Formula  Space group  Method  Result
LiBa2Mg2AlN4  C2/m  ML-r²SCAN  electronic permittivity by r2SCAN 5.75
Ho2S3  P2_1/m  ML-r²SCAN  electronic permittivity by r2SCAN 6.17
Sr3FeSi2O8  Pmc2_1  ML-r2SCAN+U and HSE06  electronic permittivity 3.02
Sr3Fe2O6  R-3c  ML-HSE06, on the structure from r2SCAN+U  electronic permittivity 4.19
Ag2PdBr4  P2_1/c  ML-HSE06  electronic permittivity 4.84
MgTa2O6  Pmn21  ML-r²SCAN  electronic permittivity 4.75
Pr2O2S  I4/mmm  ML-r²SCAN  electronic permittivity by r2SCAN 5.12
ordered CaTe0.5Se0.5  P-4m2  ML-r²SCAN  electronic permittivity 3.86
Cu2CdSiSbS3  Cm  ML-HSE06  electronic permittivity 8.1
Li2Ge4TeF8  I4/m  ML-HSEsol  electronic permittivity 3.41
ZnGa4As4Te  I-4  ML-r2SCAN and r2SCAN+rVV10  electronic permittivity 11.3
Li3NpS4  P2/c  ML-r²SCAN  electronic permittivity by r2SCAN 7.59
Ag2CdGeTe2S2  Fmm2  ML-HSE06  electronic permittivity 7.76
Cs3Bi7Se12  Cm  ML-HSE06  electronic permittivity 10.3
Li9Ag3Rh2S9  P4_122  ML-HSEsol  electronic permittivity 5.93
ZnCa5O6  C2/m  ML-r2SCAN and HSE06  electronic permittivity 3.55